| crystal | space group | functional | result |
|---|---|---|---|
| La8Ta2Ir3O9 | Pmm2, no. 25 | ML-r2SCAN | plasma frequency 2.53 eV |
| Ge2Cu2Zn15 | R-3m | ML-r2SCAN | plasma frequency 5.50 eV |
| Li3NiGa | R3m, no. 160 | ML-r2SCAN | plasma frequency 6.22 eV |
| YCa2Ga2Al3 | P-1, no. 2 | ML-r2SCAN | plasma frequency 3.05 eV |
| ordered Ba0.75Sr0.25HgGe | I4cm, no. 108 | ML-r2SCAN | plasma frequency 2.16 eV |
| DyPd4Se2 | P4_2/mnm, no. 136 | ML-r2SCAN | plasma frequency 2.90 eV |
| LaNi3PdSi | P6/mmm, no. 191 | ML-r2SCAN | plasma frequency 3.90 eV |
| Zr3Ti4Co2 | Cmcm, no. 63 | ML-r2SCAN | plasma frequency 2.17 eV |
| Co3NiSr4 | P4/mmm, no. 123 | ML-r2SCAN | plasma frequency 2.27 eV |
| La3Ag3Sn4Sb2 | P-42m, no. 111 | ML-r2SCAN | plasma frequency 3.29 eV |
| InVO2 | C2/m | ML-r²SCAN+U | plasma frequency 2.87 eV |
| MnGa8 | I4/mmm, no. 139 | ML-r2SCAN | plasma frequency 6.40 eV |
| Au2VSb | P-1, no. 2 | ML-r2SCAN | plasma frequency 2.81 eV |
| YbPtGa | Pnma, no. 62 | ML-r2SCAN | plasma frequency 3.26 eV |
| Ba5Pa3O12 | P-62m, no. 189 | ML-r2SCAN | plasma energy in r2SCAN 0.58 eV |
| TaWAg6 | P4/mmm | ML-r2SCAN | plasma frequency 4.39 eV |